La5Si3 on GaAs(110)
functional: ML-r²SCAN with HSE06 band edges
remark: this method failed a lab check
electron barrier: 0.57 eV

YAlGe(111) slab in Cmcm
functional: ML-r2SCAN
surface energy: 1.04 J/m2